crystal & symmetry & theory & index of refraction n for 589 nm light \\
\hline
potassium tin uranium oxide (K2SnUO6) & Fm-3m, no. 225 & ML-r2SCAN shifted to the HSE06 gap+SOC & 2.0 \\
Cs3TlPu2S6 & R-3m & ML-r2SCAN+rVV10 shifted to the HSE06 gap & 2.4 \\